Machine-learning estimates, not calculations

{"formula": "α2-Ti3Al (10-10) with an orthorhombic V6Si5 (010) overlayer", "xc": "estimated r2SCAN+rVV10", "work of separation [J/m²]": 4.5}
{"formula": "hexagonal AlN (11-20) with a cubic NbRuSb (110) overlayer", "xc": "estimated r2SCAN+rVV10", "work of separation [J/m²]": 2}
{"formula": "TiSi2 (010) [Fddd] with a bcc Nb (100) overlayer", "xc": "estimated r2SCAN+rVV10", "work of separation [J/m²]": 4}
{"formula": "orthorhombic Si2CN4 (100) with a cubic KBr (100) overlayer", "xc": "estimated r2SCAN+rVV10", "work of separation [J/m²]": 0.4}
{"formula": "hcp Lu (10-10) with a CaCu5-type ThIr5 (10-10) overlayer", "xc": "estimated r2SCAN+rVV10", "work of separation [J/m²]": 5.5}
{"formula": "cubic BaZrO3 (100) with a cubic MgSe2 (100) overlayer", "xc": "estimated r2SCAN+rVV10", "work of separation [J/m²]": 0.7}
{"formula": "Os (0001)/LaAlO3 (10−14) interface", "xc": "estimated r2SCAN+rVV10", "remark": "this method failed a lab check: a work of adhesion's change between two substrates", "work of separation [J/m²]": 1.5}
{"formula": "I4/mmm ZrAl3(001) on R-3m Ti8C5(01-12)", "xc": "estimated r2SCAN+rVV10", "work of separation [J/m²]": 2.6}
{"formula": "fcc Cu (110) with a tetragonal Hf5Te4 (110) overlayer", "xc": "estimated r2SCAN+rVV10", "work of separation [J/m²]": 2}
{"formula": "rhombohedral B6As (10-11) with an orthorhombic BiInO3 (010) overlayer", "xc": "estimated r2SCAN+rVV10", "work of separation [J/m²]": 2.8}
{"formula": "tetragonal V5Si3 (100) with a tetragonal TaMoN (001) overlayer", "xc": "estimated r2SCAN+rVV10", "work of separation [J/m²]": 2.9}
{"formula": "orthorhombic PtGeSe (010) with a tetragonal CdZnTe2 (112) [zincblende (110)] overlayer", "xc": "estimated r2SCAN+rVV10", "work of separation [J/m²]": 0.6}
{"formula": "ferroelectric orthorhombic HfO2 (110) with a hexagonal MnSb (10-10) overlayer", "xc": "estimated r2SCAN+rVV10", "remark": "this method failed a lab check: work of separation", "work of separation [J/m²]": 0.8}
{"formula": "TiAl (101)/VSi2 (11−21) interface", "xc": "estimated r2SCAN+rVV10", "remark": "this method has passed no lab check, and failed one on pairs that react", "work of separation [J/m²]": 3.5}
{"formula": "Na(110) on Si-ended La2SiO5(010) (X1 oxyorthosilicate structure)", "xc": "estimated r2SCAN+rVV10", "remark": "this method failed a lab check: a work of adhesion's change between two substrates", "work of separation [J/m²]": 0.6}
{"formula": "Cmcm CaAg(010) on I222 Ag2BaSnS4(100)", "xc": "estimated r2SCAN+rVV10", "remark": "this method failed a lab check: work of separation", "work of separation [J/m²]": 1.4}
{"formula": "Ti (0001)/YB6 (111) interface", "xc": "estimated r2SCAN+rVV10", "remark": "this method has passed no lab check, and failed one on pairs that react", "work of separation [J/m²]": 3.9}
{"formula": "tetragonal ZrO2 (001) with an AlB2-type ThNi2 (10-11) overlayer", "xc": "estimated r2SCAN+rVV10", "remark": "this method failed a lab check: work of separation", "work of separation [J/m²]": 1.7}
{"formula": "Amm2 BaTiO3(100) on Pm-3m Mg3NF3(100)", "xc": "estimated r2SCAN+rVV10", "work of separation [J/m²]": 3}
{"formula": "hexagonal YB2 (10-11) with an orthorhombic BaPd (111) overlayer", "xc": "estimated r2SCAN+rVV10", "work of separation [J/m²]": 1.6}
{"formula": "cubic LaTe (100) with a fcc Al (111) overlayer", "xc": "estimated r2SCAN+rVV10", "work of separation [J/m²]": 1.1}
{"formula": "Pm-3m ThRh3(110) on Cmc21 Sr2Nb2O7(010)", "xc": "estimated r2SCAN+rVV10", "remark": "this method failed a lab check: work of separation", "work of separation [J/m²]": 1.5}
{"formula": "rhombohedral TiNb3O6 (10-11) with a monoclinic Ga2Se3 (010) overlayer", "xc": "estimated r2SCAN+rVV10", "work of separation [J/m²]": 1}
{"formula": "tetragonal Sn (110) with a hexagonal Mo2GaC (0001) overlayer", "xc": "estimated r2SCAN+rVV10", "work of separation [J/m²]": 3.2}